Surrogate-model predictions for possibly hypothetical materials:

formula	functional	remark	electron barrier [eV]
amorphous Sc2Zn2O5 on GaAs	ML-r²SCAN with hybrid band edges	a learned potential made the glass; this method failed a lab check	1.0